README: all listed values are machine-learned estimates of what the stated method would give and should not be cited as calculations or measurements. Some random noise has been added.

Density functional theory with surrogate r2SCAN+rVV10 puts the relaxed adhesion energy (work per area to split the interface, minimized over which surface keeps the impurity) for TiAl-terminated Ti3AlN(001) coated with Ta(110), with 7.4 atoms of F per square nanometre at the boundary (remark: this method has passed no lab check, and failed one on pairs that react) at 1.5 J/m².
Note that the surrogate r2SCAN+rVV10 work of separation for the CuZn(110)-on-WSi2(001) interface carrying B at 9.7 atoms per nm² (remark: this method has passed no lab check, and failed one on pairs that react) is 2.68 J/m².
Note on the Au(111)-on-TiN(110) interface carrying B at a dose of 2.0e14 cm^-2 (remark: not checked against measurements): relaxed separation work with surrogate r2SCAN is about 1.75 J/m².
Based on surrogate r2SCAN+rVV10, the interfacial work of separation (both surfaces relaxed, impurity retained by the one that binds it more strongly) for Cd(0001) in contact with CoSi(110) across an interface containing Ti at 0.82 monolayer coverage (remark: this method has passed no lab check, and failed one on pairs that react) is estimated at 2.3 J/m².
We report the surrogate r2SCAN interfacial work of separation for Ru(0001) in contact with CdF2(111) across an interface containing H at a dose of 1.0e15 cm^-2 (remark: not checked against measurements) as 0.3 J/m².
For a system consisting of Au(111) on B-terminated W2B(001) with 9.7 atoms of Al per square nanometre between them (remark: not checked against measurements), the surrogate r2SCAN relaxed separation energy per unit area is 2.5 J/m².
Based on surrogate r2SCAN+rVV10, the interfacial work of separation (both surfaces relaxed, impurity retained by the one that binds it more strongly) for a layer of RuAl(110) on a substrate of LaAlO3(10-14) with Cl at a coverage of 0.83 ML sandwiched between them (remark: this method failed a lab check: a work of adhesion's change between two substrates) is estimated at 0.9 J/m².
